These notes report only estimates from a machine-learned model of what the named methods would give, not calculations or measurements. Some random noise has been added.

At the ML-estimated HSE06 hybrid DFT level, the binding energy (separated minus paired, all defects neutral) for a vacancy on the Mo sublattice in the first coordination shell of an added N atom on top of the layer in ML MoSe2 is 1.8 eV.
This section concerns the B–O complex (B_Si–Oᵢ) in zinc-blende SiGe (atomically ordered alloy), whose Eb (neutral pair from neutral constituents, positive if bound) in ML-estimated HSE06 hybrid DFT is about 0.39 eV.
The E<sub>b</sub> for neutral defects (energy released on pairing) obtained with ML-estimated HSE06 hybrid DFT for Au on Si's site next to interstitial Na in zinc-blende SiGe (F-43m, an ordered alloy) is about 1.3 eV.
If ML-estimated HSE06 hybrid DFT is used for a Te-for-O substitution adjacent to a N interstitial in bixbyite In₂O₃ (Ia3̄, No. 206), the resulting complex binding energy for neutral pair from neutral constituents (positive if bound) is about 0.7 eV.
Q: What is the ML-estimated HSE06 hybrid DFT E$_{bind}$ (neutral pair from neutral constituents, > 0 is attractive) for a defect pair of As replacing Si and Ru replacing Si in zinc-blende Si$_{0.5}$Ge$_{0.5}$ (F$\bar{4}$3m, an ordered alloy)? A: 1.5 eV.
With the ML-estimated r2SCAN+rVV10 functional, the work of separation (relaxed, with the impurity staying on whichever surface gives the lower energy) for Ag(001) bonded to MoB2(10-14) with 11.4 atoms of B per square nanometre in between (remark: this method has passed no lab check, and failed one on pairs that react) works out to 2.22 J/m2.
ML-estimated r2SCAN meta-GGA segregation energy per atom (most stable interface position minus a position inside the semiconductor) for the S interstitial at the boundary between Ge(111) and a film of La5Si3 (remark: an idealized interface): -4.88 eV.
The predicted pairing energy (isolated defects minus complex) for neutral pair from neutral constituents for interstitial Cl next to interstitial Mn in diamond cubic Si (Fd-3m), using ML-estimated HSE06 hybrid DFT, is 0.4 eV.
In the case of a substitutional N atom next to interstitial Fe (N_Ge–Fe_i) in α-Ge, the complex binding energy (neutral pair from neutral constituents, positive = bound) from ML-estimated HSE06 hybrid DFT is about 2.8 eV.
